Surrogate-model predictions

ML-HSE06 run on α-GaN, B incorporated on the Ga sublattice adjacent to O in an interstitial position (B_{Ga}–O_{i}) finished: E_bind (positive means attraction) for B_{Ga} (q = 0) + O_{i} (q = 0) → (B_{Ga}-O_{i}) (q = 0) = 0.92 eV
ML-predicted HSE06 run on 4H-SiC, Be incorporated on the C sublattice adjacent to Y incorporated on the C sublattice (Be_{C}–Y_{C}) finished: E_bind (positive means attraction) for Be_{C} (q = 0) + Y_{C} (q = +2) → (Be_{C}-Y_{C}) (q = +2) = 2.48 eV
ML-predicted HSE06 run on monoclinic HfO2 (P2_1/c), Si incorporated on the Hf sublattice adjacent to Li in an interstitial position (Si_{Hf}–Li_{i}) finished: E_bind (positive means attraction) for Fermi energy at mid-gap = 0.9 eV
ML-predicted HSE06 run on beta-Ga2O3, La incorporated on the Ga sublattice adjacent to Zr incorporated on the Ga sublattice (La_{Ga}–Zr_{Ga}) finished: E_bind (positive means attraction) for neutral defects = 0.1 eV
surrogate HSE06 run on wurtzite AlN, Si incorporated on the Al sublattice adjacent to Zn incorporated on the Al sublattice (Si_{Al}–Zn_{Al}) finished: E_bind (positive means attraction) for Fermi energy at mid-gap = 0.64 eV
estimated HSE06 run on corundum (Al2O3), Sc incorporated on the Al sublattice adjacent to an Al-site vacancy (Sc_{Al}–V_{Al}) finished: E_bind (positive means attraction) for neutral defects = 0.57 eV
ML-HSE06 run on diamond cubic Si, substitutional Ag atom adjacent to a substitutional Te atom (Ag_{Si}–Te_{Si}) finished: E_bind (positive means attraction) for Ag_{Si} (q = 0) + Te_{Si} (q = +2) → (Ag_{Si}-Te_{Si}) (q = +2) = 0.98 eV
ML-predicted HSE06 run on α-quartz GeO2, La incorporated on the Ge sublattice adjacent to Ti incorporated on the Ge sublattice (La_{Ge}–Ti_{Ge}) finished: E_bind (positive means attraction) for Fermi level at the host's own trapped hole's level = 0.4 eV
estimated HSE06 run on wurtzite ZnO (P63mc), Be on Zn's site next to interstitial H finished: E_bind (positive means attraction) for Fermi energy at the conduction band edge = 0.42 eV
estimated HSE06 run on 2H-WSe2 (P63/mmc), Zn on W's site next to interstitial Fe finished: E_bind (positive means attraction) for Fermi energy at mid-gap = 1.92 eV
estimated HSE06 run on α-quartz SiO2 (P3221), F on O's site next to S on O's site finished: E_bind (positive means attraction) for neutral defects = 0.53 eV
ML-predicted HSE06 run on monoclinic HfZrO4 (Pc), Mg incorporated on the Zr sublattice adjacent to P incorporated on the O sublattice (Mg_{Zr}–P_{O}), ordered alloy finished: E_bind (positive means attraction) for Mg_{Zr} (q = -2) + P_{O} (q = +5) → (Mg_{Zr}-P_{O}) (q = +3) = 3.38 eV
ML-estimated HSE06 run on beta-Si3N4, Ta incorporated on the Si sublattice adjacent to Zn incorporated on the Si sublattice (Ta_{Si}–Zn_{Si}) finished: E_bind (positive means attraction) for Ta_{Si} (q = +1) + Zn_{Si} (q = -1) → (Ta_{Si}-Zn_{Si}) (q = 0) = 0.9 eV
surrogate HSE06 run on monoclinic InGaZnO4 (P2/m), Ca incorporated on the Zn sublattice adjacent to Sc incorporated on the Zn sublattice (Ca_{Zn}–Sc_{Zn}), ordered alloy finished: E_bind (positive means attraction) for Fermi energy at the conduction band edge = 0.09 eV
ML-predicted HSE06 run on bixbyite In2O3 (Ia-3), Cr in an interstitial position adjacent to N in an interstitial position (Cr_{i}–N_{i}) finished: E_bind (positive means attraction) for neutral defects = 1.71 eV
ML-estimated HSE06 run on GaSb-I, Ag incorporated on the Ga sublattice adjacent to O incorporated on the Sb sublattice (Ag_{Ga}–O_{Sb}) finished: E_bind (positive means attraction) for Ag_{Ga} (q = -1) + O_{Sb} (q = +1) → (Ag_{Ga}-O_{Sb}) (q = 0) = 1.03 eV